# Values estimated by a neural network for possibly hypothetical materials (not calculations)

Compound & Space group & Theory & Result \\
\hline
PrBi2O4I & P4/mmm & ML-r²SCAN & shear modulus G 37.1 GPa \\
P-3m1 MgAl2C2(10-11) on Pm-3m SrTiO3(100) & - & ML-r2SCAN+rVV10 with HSE06 band edges & valence-band edge of MgAl$_{2}$C$_{2}$ above that of SrTiO$_{3}$ 2.81 eV \\